Estimates for ideal, clean interfaces

We ran surrogate r2SCAN+rVV10 on cubic RbF(100) covered by orthorhombic BiInO3(100) and found that its work of separation (WoS) is 0.4 J/m^2.
When P63/mmc BN(0001) on Pmn21 Cu2HgSiSe4(010) is calculated with surrogate r2SCAN+rVV10, the work of separation (WoS) is 0.3 J/m^2.
When cubic CdS(110) covered by tetragonal LaCuOSe(100) is calculated with surrogate r2SCAN+rVV10, the work of separation (WoS) is 0.7 J/m^2.
When antifluorite Ir2P(111) covered by CsCl-type NdCd(110) is calculated with surrogate r2SCAN+rVV10, the work of separation (WoS) is 3.3 J/m^2.
When tetragonal FePd(101) covered by orthorhombic YGe(111) is calculated with surrogate r2SCAN+rVV10, the work of separation (WoS) is 2.7 J/m^2.
We ran surrogate r2SCAN+rVV10 on L12 CuAu3(111) covered by MAX-phase Zr2InN(0001) and found that its work of separation (WoS) is 3.7 J/m^2.
When P63/mmc Tc(10-10) on I4/mmm MoSi2(101) is calculated with surrogate r2SCAN+rVV10, the work of separation (WoS) is 5 J/m^2.
We ran surrogate r2SCAN+rVV10 on orthorhombic Fe3Al2Si4(021) covered by bcc Cr(110) and found that its work of separation (WoS) is 4.1 J/m^2.
We ran surrogate r2SCAN+rVV10 on cubic RuAl(110) covered by hexagonal AuSn(0001) and found that its work of separation (WoS) is 2.7 J/m^2.
We ran surrogate r2SCAN+rVV10 on tetragonal Sn(101) covered by rock-salt NdS(100) and found that its work of separation (WoS) is 1.1 J/m^2.
When Cmcm YGe(001) on I4/mcm CoSn2(100) is calculated with surrogate r2SCAN+rVV10, the work of separation (WoS) is 1.6 J/m^2.
When hexagonal Pd2Si(11-21) covered by hcp Lu(10-10) is calculated with surrogate r2SCAN+rVV10, the work of separation (WoS) is 3.6 J/m^2.
We ran surrogate r2SCAN+rVV10 on Im-3m Li(100) on P42/mnm MgTa2O6(101) (remark: this method failed a lab check: work of separation) and found that its work of separation (WoS) is 1.5 J/m^2.
When Ta(110) on a Mo2C(110) substrate is calculated with surrogate r2SCAN+rVV10 (remark: this method has passed no lab check, and failed one on pairs that react), the interfacial cleavage energy is 4.7 J/m^2.
We ran surrogate r2SCAN+rVV10 on Pb(111) on a NaTaO3(001) substrate (remark: this method failed a lab check: a work of adhesion's change between two substrates) and found that its interfacial cleavage energy is 0.4 J/m^2.
We ran surrogate r2SCAN+rVV10 on orthorhombic SrZnO2(001) covered by cubic SrPd2(111) (remark: this method failed a lab check: work of separation) and found that its work of separation (WoS) is 1.4 J/m^2.
When rutile CoF2(100) covered by tetragonal TaTe4(100) is calculated with surrogate r2SCAN+rVV10 (remark: this method failed a lab check: work of separation), the work of separation (WoS) is 0.3 J/m^2.
When La(001) on a N-terminated Ta2N(0001) substrate is calculated with surrogate r2SCAN+rVV10 (remark: this method has passed no lab check, and failed one on pairs that react), the interfacial cleavage energy is 3 J/m^2.
We ran surrogate r2SCAN+rVV10 on orthorhombic CsCuO(110) covered by hexagonal AgCoO2(0001) and found that its work of separation (WoS) is 1.1 J/m^2.
We ran surrogate r2SCAN+rVV10 on monoclinic BiVO4(11-1) covered by orthorhombic Nb2C(100) (remark: this method failed a lab check: work of separation) and found that its work of separation (WoS) is 2.4 J/m^2.
We ran surrogate r2SCAN+rVV10 on cubic SrF2(110) covered by cubic SrHg(110) (remark: this method failed a lab check: work of separation) and found that its work of separation (WoS) is 1 J/m^2.
We ran surrogate r2SCAN+rVV10 on hexagonal GaN(0001)A covered by rhombohedral MoS2(0001) and found that its work of separation (WoS) is 0.7 J/m^2.
When tetragonal Mo5Si3(101) covered by tetragonal FePd(101) is calculated with surrogate r2SCAN+rVV10, the work of separation (WoS) is 3.9 J/m^2.
We ran surrogate r2SCAN+rVV10 on Cu(111) on YB2(10−11) (aluminium diboride structure) (remark: this method has passed no lab check, and failed one on pairs that react) and found that its interfacial cleavage energy is 2.8 J/m^2.